According to ML-r2SCAN, V3Bi on amorphous SiO2 (remark: a learned potential made the glass; this method failed a lab check) has a WF_eff of 4.16 eV.

At the ML-r2SCAN level, a crystalline NbRu/a-Al2O3 gate stack, interfacial oxygen 4.5 nm⁻² (remark: a learned potential made the glass; this method failed a lab check) shows a WF_eff of 4.55 eV.

According to ML-r2SCAN, a Cu3Ni/a-Al2O3 gate stack (remark: a learned potential made the glass; this method failed a lab check) has a WF_eff of 4.24 eV.

At the ML-r2SCAN level, largely disordered AlNi on amorphous Al2O3 (remark: a learned potential made the glass; this method failed a lab check) shows a WF_eff of 3.93 eV.